Properties predicted by machine learning for known or invented materials.

crystal & functional & remark & Φ_Bn [eV] \\
\hline
Zr3Si2 contact to 6H-SiC(000-1) & ML-r2SCAN with HSE06 band edges & this method failed a lab check & 0.99 \\
ZrNi2Ga on Si(111), with segregated Ga & ML-r2SCAN with HSE06 band edges & this method failed a lab check & 0.43 \\
ErGa3 contact to AlN(0001) & ML-r2SCAN with HSE06 band edges & this method failed a lab check; 4f levels left out & 2.28 \\
Hf5Ge3 contact to 3C-SiC(001) & ML-r2SCAN with HSE06 band edges & this method failed a lab check & 0.45 \\
Nb2AlC contact to ZnS(110) & ML-r2SCAN with HSE06 band edges & this method failed a lab check & 1.14 \\
Ru contact to α-Ga2O3(11-20) & ML-r2SCAN with HSE06 band edges & this method failed a lab check & 1.10 \\
VCoSi on Ga2AsSb(001) & ML-r2SCAN with HSE06 band edges & this method failed a lab check & 0.17 \\
ScPd contact to ZnO(10-10) & ML-r2SCAN with HSE06 band edges & this method failed a lab check & -0.28 \\